# ML estimates for real and hypothetical materials (not simulated directly)

| crystal | symmetry | theory | ideal solar cell efficiency for a 0.5 μm thick absorber with direct absorption only [%] |
|---|---|---|---|
| RuV15O24 | P1 | ML-r²SCAN+U shifted to the HSE06 gap | 29 |
| TiPdO4 | P21/c | ML-r²SCAN shifted to the HSE06 gap | 17 |
| CsIBr4 | C2/c, monoclinic | ML-r²SCAN+rVV10 shifted to the HSE06 gap | 5 |
| SrYScO4 | P-62m, hexagonal | ML-r²SCAN shifted to the HSE06 gap | 0 |
| Zr3Ti2O10 | P1 | ML-r²SCAN+rVV10 shifted to the HSE06 gap | 0 |
| LiNiSnO4 | C2/m, monoclinic | ML-r²SCAN shifted to the HSE06 gap | 11 |
| Fr3Sr2NpO6 | C2/m, monoclinic | ML-r²SCAN shifted to the HSE06 gap | 2 |
| Dy5Al2VCu3O17 | R3c, rhombohedral | ML-r²SCAN+U shifted to the HSE06 gap | 27 |
| K2YRbI6 | R3, rhombohedral | ML-r²SCAN+rVV10 shifted to the HSE06 gap | 0 |
| CrTiWO6 | P42nm, tetragonal | ML-r²SCAN+U shifted to the HSE06 gap | 23 |
| K3MoH8 | I-42m | ML-r²SCAN shifted to the HSE06 gap | 1 |
| RbCdIrCl6 | P312, trigonal | ML-r²SCAN+rVV10 shifted to the HSE06 gap | 0 |
| Tl3AgAs6 | P21/c, monoclinic | ML-r²SCAN shifted to the HSE06 gap | 17 |
| BaHf2S5 | P21/c | ML-r²SCAN shifted to the HSE06 gap | 12 |
| RaBi7Ti6O24 | P1 | ML-r²SCAN shifted to the HSE06 gap | 18 |
| CsScP2Se2S5 | C2, monoclinic | ML-r²SCAN+rVV10 shifted to the HSE06 gap | 5 |
| Ta2Rh2GaSb | Cmc21, orthorhombic | ML-r²SCAN shifted to the HSE06 gap | 23 |
| Sr2Ni(IrO3)2Br2 | P21/c | ML-r²SCAN+U shifted to the HSE06 gap | 21 |
| LiV4O10 | P-1 | ML-r²SCAN+U shifted to the HSE06 gap | 15 |
| RbLiZnO2 | C2/m, monoclinic | ML-r²SCAN shifted to the HSE06 gap | 0 |
| CdFBr | P4/nmm | ML-r²SCAN+rVV10 shifted to the HSE06 gap | 0 |
| Li8CoO6 | P63cm | ML-r²SCAN+U shifted to the HSE06 gap | 6 |
| TlAl31N32 | P-43m, cubic | ML-r²SCAN shifted to the HSE06 gap | 0 |
| KSbClF3 | Pbca, orthorhombic | ML-r²SCAN shifted to the HSE06 gap | 0 |
| SbOF | P21, monoclinic | ML-r²SCAN+rVV10 shifted to the HSE06 gap | 0 |
| SrLaTlTe3 | Cmcm | ML-r²SCAN+rVV10 shifted to the HSE06 gap | 12 |
| ordered Ba0.75Ca0.25Po | Cmmm, orthorhombic | ML-r²SCAN+rVV10 shifted to the HSE06 gap | 14 |
| NaTiI4 | P2/m, monoclinic | ML-r²SCAN+U+rVV10 shifted to the HSE06 gap | 14 |
| KTlS2 | R-3m, rhombohedral | ML-r²SCAN shifted to the HSE06 gap | 15 |
| CaPr2NiO5 | Immm, orthorhombic | ML-r²SCAN+U shifted to the HSE06 gap | 0 |
| CsGdP4O12 | P21/c, monoclinic | ML-r²SCAN shifted to the HSE06 gap | 0 |
| MgGa2Se3S | P1, triclinic | ML-r²SCAN shifted to the HSE06 gap | 3 |